Estimated by a model fitted to DFT

P2_13 PtAl(100)/Fd-3m LaRu2(100) by estimated r2SCAN+rVV10 => ideal work of separation 2.96 J/m2
Fd-3m LaMg2(111)/Fm-3m La(110) by estimated r2SCAN+rVV10 => ideal work of separation 1.92 J/m2
F-43m AlAs(100)/R-3m Ba2NF(10-14) by estimated r2SCAN+rVV10 => ideal work of separation 1.72 J/m2
Pm-3m HoRh(110)/Cmc2_1 Si2N2O(100) by estimated r2SCAN+rVV10 (remark: this method failed a lab check: work of separation) => ideal work of separation 3.43 J/m2
Fd-3m LaRu2(110)/Fm-3m Ir2P(100) by estimated r2SCAN+rVV10 => ideal work of separation 4.44 J/m2
P6_3/mmc Lu(0001)/P4_2/mnm MgF2(100) by estimated r2SCAN+rVV10 (remark: this method failed a lab check: work of separation) => ideal work of separation 1.17 J/m2
Fm-3m Cu(111) on R-3m RbNdO2(0001) by estimated r2SCAN+rVV10 (remark: this method failed a lab check: work of separation) => ideal work of separation 0.48 J/m2
R-3m Ba3Nb2O8(0001)/R-3m Al4C3(0001) by estimated r2SCAN+rVV10 => ideal work of separation 0.43 J/m2
P6_3/mmc Lu(0001)/R-3m Ti8C5(01-15) by estimated r2SCAN+rVV10 => ideal work of separation 3.33 J/m2
P-3m1 PtS2(0001)/P6_3mc AlN(0001)A by estimated r2SCAN+rVV10 => ideal work of separation 1.49 J/m2
Pmmn Cu3Al(001)/P6_3/mmc BN(0001) by estimated r2SCAN+rVV10 (remark: this method failed a lab check: work of separation) => ideal work of separation 0.54 J/m2
Fm-3m Au(111) on I4/mmm TiAl3(001) by estimated r2SCAN+rVV10 => ideal work of separation 3.39 J/m2